Note: every value here is a machine-learned estimate of the named method's result; none was calculated or measured. Some random noise has been added.

Note that the ML-predicted r2SCAN dopant segregation energy (positive if the dopant prefers the semiconductor interior to every interface site) for an interstitial Fe atom at the Ba/Si(100) interface (remark: an idealized interface) is about -1.55 eV.
For a system consisting of Be on Zn's site next to Ga on Zn's site in ZnTe (F-43m), the ML-predicted HSE06 binding energy (positive if they attract) (between neutral defects) is 0.85 eV.
ML-predicted r2SCAN separation energy per unit area (after relaxation, impurity kept on the side that minimizes the energy) for W(110) bonded to Hf-terminated SrHfO3(101) with 9.0 atoms of Cr per square nanometre in between (remark: not checked against measurements): 1.6 J m-2.
System: a complex of silicon at the oxygen position and beryllium at the titanium position in anatase (titania); functional: ML-predicted HSE06; pairing energy (isolated defects minus complex) for neutral pair from neutral constituents: about 3.2 eV.
The value we adopt for the ML-predicted HSE06 E_bind (positive if bound) for neutral pair from neutral constituents of Ba on Zn's site next to Li on Zn's site in InGaZnO4 (P2/m, an ordered alloy) is 0.73 eV.
ML-predicted HSE06 puts the pairing energy (isolated defects minus complex) for neutral pair from neutral constituents for a Mo dopant on a Ga site next to an interstitial H atom in monoclinic gallium oxide at about 0.2 eV.
Next is S at an interstitial site at the NiSi2/Ge(111) interface (remark: an idealized interface), where ML-predicted r2SCAN puts the best-site segregation energy (interface minus semiconductor interior) at -0.4 eV.
Property: dopant segregation energy (best interface site relative to the semiconductor interior, negative if the interface is preferred); system: Ge occupying one Si site at an interface site in the VGe2/Si(110) stack (remark: an idealized interface); ML-predicted r2SCAN value: about 0.2 eV.
With ML-predicted r2SCAN, the interface segregation energy (referenced to the dopant inside the semiconductor, negative if the best interface site attracts it) for Zn on the Si sublattice located at the Si(110)/Ta3Au boundary (remark: an idealized interface) is about -2.7 eV.
Here the interfacial dopant segregation energy for the Ni2Ge/Ge(110) interface with substitutional In (remark: an idealized interface) is given by ML-predicted r2SCAN as -0.9 eV.
With exchange and correlation described by ML-predicted HSE06, the E_bind (positive if bound) for neutral pair from neutral constituents for a pair made of a substitutional barium impurity at the gallium site and the gallium vacancy in beta-gallium oxide (#12) is about 3.36 eV.
The bulk-to-interface transfer energy (dopant energy at the best interface site minus that in the semiconductor) obtained with ML-predicted r2SCAN for the Ga_Si substitutional defect at the buried interface of amorphous Sc0.9Al0.1O1.5-covered Si(100) (remark: an idealized interface; a learned potential made the glass) is 0.2 eV.
Our ML-predicted HSE06 estimate of the complex binding energy (isolated defects minus complex) for neutral defects for a C–Be defect pair (C_Si–Be_Ge) in zincblende SiGe (ordered alloy structure) is 0.02 eV.
In the ML-predicted r2SCAN description of one Cr atom in an interstitial position at the boundary between Ge(100) and a film of amorphous Lu0.8Nb0.2O1.7 (remark: an idealized interface; a learned potential made the glass), the dopant segregation energy (best interface site relative to the semiconductor interior, negative if the interface is preferred) is -1.55 eV.
The ML-predicted r2SCAN+rVV10 prediction for the work of separation after relaxation of the Au(001)/IrO2(101) interface with 1.3e15 atoms/cm² of Mg (remark: this method has passed no lab check, and failed one on pairs that react) is 3.24 J m-2.
At the ML-predicted HSE06 level, the complex binding energy for neutral defects (isolated defects minus complex) for a complex of substitutional C on the Hf site and an O vacancy in orthorhombic hafnium oxide (HfO2) (Pca21) is -0.03 eV.
For an interface between RhSi and Ge(100) containing an extra Zn atom between lattice sites (remark: an idealized interface), we find the ML-predicted r2SCAN interface segregation energy (lowest-energy interface site minus semiconductor bulk site) to be about -2.2 eV.
